{"compound": "ReSbO₂F₈ (10-1)", "space_group": "P2₁/c", "system": "from the bulk band edges", "method": "ML-HSE06", "IP [eV]": 11.42}
{"compound": "Ba6HfTe4S6", "space_group": "P-3", "system": "(0001) surface, from the bulk band edges", "method": "ML-r2SCAN+rVV10", "IP [eV]": 4.55}
{"compound": "Cu₃Ga₄PS₆ (12-32)", "space_group": "R3", "system": "from the bulk band edges", "method": "ML-HSE06", "IP [eV]": 5.86}
{"compound": "Co4H9C2Cl9", "space_group": "P-1", "system": "(001) surface, from the bulk band edges", "method": "ML-HSE06", "IP [eV]": 7.19}